Machine-learning estimates, not calculations

cubic Al(100) grown on cubic NbC(100) by ML-estimated r2SCAN+rVV10 -> work of separation W$_{sep}$ 1.69 J/m²
monoclinic ZrTe$_3$(001) grown on hexagonal TiB$_2$(0001) by ML-estimated r2SCAN+rVV10 -> work of separation W$_{sep}$ 2.75 J/m²